high-barium disilicate | ML-r²SCAN | static relative permittivity: 8